{"formula": "P6₃/mmc LaSeF(0001) grown on Pn3̄m SiC₂N₄(111)", "xc": "ML-r2SCAN+rVV10 with HSE06 band edges", "hole barrier from LaSeF into SiC₂N₄ [eV]": 1.46}
{"formula": "Ga4Si", "sg": "P2/c", "xc": "ML-r2SCAN, quasi-harmonic to first order", "mean linear thermal expansion coefficient at room temperature from r2SCAN [10⁻⁶/K]": 19.6}